Surrogate-model predictions

{"formula": "Fd-3m LiZn(111) on P42/mnm SnO2(101)", "xc": "surrogate r²SCAN+rVV10", "remark": "this method failed a lab check: work of separation", "work of separation per unit area [J/m2]": 2.5}
{"formula": "Hf (0001) grown on ThTe (111)", "xc": "surrogate r²SCAN+rVV10", "work of separation per unit area [J/m2]": 2.7}
{"formula": "LaYO3 (001) grown on LaLuO3 (100)", "xc": "surrogate r²SCAN+rVV10", "work of separation per unit area [J/m2]": 2.5}
{"formula": "W (110) in contact with LiCl (001)", "xc": "surrogate r²SCAN+rVV10", "remark": "this method failed a lab check: a work of adhesion's change between two substrates", "interface separation energy [J/m2]": 0.4}